Estimated by a model fitted to DFT

germanium, N_i defect immediately neighbouring the H_Ge substitutional defect by ML-predicted HSE06 -> equilibrium binding energy at the conduction band's bottom 1.05 eV
monoclinic ZrO2 (P21/c), complex of the Li interstitial and interstitial Na at nearest-neighbour separation by estimated HSE06 -> binding energy (positive if they attract) (Li_i(-1) + Na_i(+1) → Li_i–Na_i(0)) 0.58 eV
2H-WS2 (P63/mmc), single Mo atom replacing W next to Ni at an interstitial site by ML-HSE06 -> pair binding energy at total charge +1 -0.08 eV
diamond cubic silicon (Fd-3m), defect pair of H in an interstitial position and vanadium in an interstitial position by ML-predicted hybrid DFT (HSE06) -> pairing energy (neutral pair from neutral constituents, > 0 is attractive) 2.19 eV
zincite (ZnO), Ga on Zn's site next to Mg on Zn's site by estimated HSE06 -> binding energy in the neutral charge state -0.02 eV
monoclinic HfO2, Br_O substitutional defect as a nearest neighbour of one Br atom in place of a host O atom by ML-HSE06 -> binding energy (positive if they attract) (Br_O(+1) + Br_O(+1) → Br_O–Br_O(+2)) 0.22 eV
bulk 2H-WSe2, Al on W's site next to interstitial Co by ML-predicted HSE06 -> binding energy (positive if they attract) (between neutral defects) 1.89 eV
α-SnO (P4/nmm), N occupying one O site next to the Y-on-Sn substitution by ML-predicted HSE06 -> charge-neutral pair binding energy 0.94 eV
α-quartz SiO2 (P3221), P on Si's site next to interstitial H by ML-predicted HSE06 -> binding energy (Fermi level at mid-gap) -0.01 eV
periclase (MgO), As atom occupying a Mg site paired with Na at a Mg site by ML-predicted HSE06 -> binding energy of the complex formed via As_Mg(+1) + Na_Mg(-1) → As_Mg–Na_Mg(0) 0.58 eV
wurtzite GaN, single F interstitial directly beside the K interstitial by surrogate HSE06 -> energy released by the reaction F_i(-1) + K_i(+1) → F_i–K_i(0) 0.87 eV
β-Si3N4, Fe-on-Si substitution paired with Li on the Si sublattice at nearest-neighbour distance by surrogate HSE06 -> binding energy (positive if they attract) (Fe_Si(-1) + Li_Si(-1) → Fe_Si–Li_Si(-2)) 0.31 eV